Estimates, from a fitted model

Columns: ML-estimated elastic stiffness constant C33 [GPa]; ML-estimated Debye temperature [K]; ML-estimated thermal conductivity [W/(m K)]; ML-estimated volume per atom [Å³]; ML-estimated rigidity [GPa]
Sr8P3I3F4 54 245 1.06 27.8 23.7
Ge0.9702Si0.0198Ti0.02Te [R3m] 43.4 212 1.48 27.3 20.1
K4HoAsS5 51 221 0.88 27.9 12.2
HSi2 50 413 18.1 17.70 22.9
CoC6 311 811 50 8.57 115
Ti4O 288 446 11.3 14.47 66
rhombohedral Cu0.6Zn0.4SnO3 [No. 148] 245 433 4.38 11.26 62
Gd3CoGa3Sb2 [P-62m] 129 248 7.0 21.7 41.8